# Machine-learning estimates for known or invented materials (not calculations)

In(101)/1L BiOCl contact
functional: ML-r2SCAN+rVV10
unrelaxed W$_{sep}$: 0.29 J m⁻²

Ba2Mg6ZnAl (R-3m)
functional: ML-r2SCAN meta-GGA
heat of formation: -0.09 eV per atom